La3Pd2Cu7 (R-3m)
functional: ML-DFT (r2SCAN)
lightness (L*): 78.3

PFePbO4 (Pnma)
functional: ML-r2SCAN+U+rVV10
energy by which FM order is favored over the best competing order: -13 meV per magnetic atom